* CaBGaO4 in Pnma, at 300 K: ML-DFT (r2SCAN) isotopically pure lattice thermal conductivity 6.7 W/(m K)
* In4LuTe3 in Pm-3m: ML-DFT (r2SCAN) shear modulus 16.0 GPa
* Ga2AsSb(001) contacted by HfSn: ML-r2SCAN with HSE06 band edges (remark: this method failed a lab check) electron barrier 0.04 eV
* amorphous SiO1.71P0.19 on top of 4H-SiC: ML-r2SCAN with hybrid band edges (remark: a learned potential made the glass; this method failed a lab check) electron barrier 3.38 eV
* Li3YSc2Se6 in C2/m, Y vacancy, in the growth that favours it most: ML-r2SCAN+rVV10 with HSE06 band edges (remark: further charges may be stable) formation energy with Fermi level in mid gap 1.11 eV
* indium iridium chloride (InIrCl6) in No. 5: ML-r2SCAN+rVV10 electron effective mass 3.1 m_e
* rhenium(0001)/potassium chloride (001) (rock salt type): ML-r2SCAN+rVV10 with HSE06 band edges electron barrier 2.78 eV
* Ba0.5Ca0.5Zr0.5Hf0.5O3/AgTa0.25Sb0.75O3 heterojunction on a (001) Ba0.5Pb0.5Zr0.5Ge0.5O3 substrate: an ML model of a dielectric-dependent hybrid with spin–orbit coupling (remark: this method failed a lab check) electron barrier from the first layer into the second -3.00 eV
* cadmium telluride (001) contacted by α-FeSi2: ML-DFT (r2SCAN) interface energy 1.79 J/m²
* orthorhombic calcium titanate (010)/cubic potassium selenide (111) heterointerface: ML-r2SCAN+rVV10 with HSE06 band edges valence offset (film less substrate) -2.04 eV
* barium cobalt rhodium oxide (BaCoRhO6) in No. 1: ML-HSE06, on the structure from r2SCAN+U electronic permittivity 7.31
* scandium vanadium zinc germanide (Sc2V2ZnGe) in No. 162: ML-DFT (r2SCAN) bulk modulus 91 GPa